# Output of a DFT surrogate for known or invented materials

* Al with Zr in solid solution (750 K): ML-DFT-r2SCAN free energy of segregation to grain boundaries -0.43 eV
* amorphous SiO2–CaO–Al2O3 (53.6 mol% SiO2, 34.6 mol% CaO, 11.7 mol% Al2O3): ML-DFT-r2SCAN (remark: a learned potential made the glass) static dielectric constant 7.49
* CaW4Ru45Os6 in P-6m2: ML-DFT-r2SCAN bulk modulus 326 GPa
* P63/mmc Hf(0001)/R-3m RbLuSe2(10-14) interface: ML-r2SCAN+rVV10 with HSE06 band edges (remark: this method failed a lab check) electron barrier 0.37 eV
* tetragonal KNaLaNbO5 in P4/nmm, #129: ML-DFT-r2SCAN electronic permittivity 3.37
* monoclinic Ca3O4Ge6 in C2/m, #12: ML-DFT-HSE06 predicted band gap 0.34 eV
* Fdd2 Y3Ge5(011) on a Fm-3m MgO(100) substrate: ML-r2SCAN+rVV10 (remark: this method failed a lab check) work of separation 0.61 J/m²
* P63/mmc Cr2AlC(0001)/P3121 GeO2(10-11) interface: ML-r2SCAN+rVV10 with HSE06 band edges (remark: this method failed a lab check) electron barrier 0.37 eV
* triclinic CaFe8In4V2O24 in P-1, #2: ML-r2SCAN+U hole mass 5.8 m_e
* F-43m GaP(110) grown on P3221 GeO2(01-11), fit 3: ML-r2SCAN+rVV10 with HSE06 band edges valence offset (film less substrate) 2.99 eV
* rhombohedral Cs2Mg2Bi2Ir2SeO15 in R3m, #160: ML-DFT-r2SCAN electronic permittivity 6.31
* Fm-3m GeTe(110) on P4/nmm HfSiS(001): ML-r2SCAN+rVV10 (remark: this method failed a lab check) work of separation 0.37 J/m²
* Pt with Al in solid solution (650 K): ML-DFT-r2SCAN free energy of segregation to grain boundaries -0.01 eV
* amorphous La52Ta34Zr9Se5 oxide: ML-DFT-r2SCAN (remark: a learned potential made the glass) static dielectric constant 21.8
* amorphous Sb32Te20Se48 (at.%): ML-DFT-r2SCAN (remark: a learned potential made the glass) static dielectric constant 32.2
* tetragonal Pr2Ca2SiO7 in P-421m, #113: ML-DFT-r2SCAN hole mass 5.2 m_e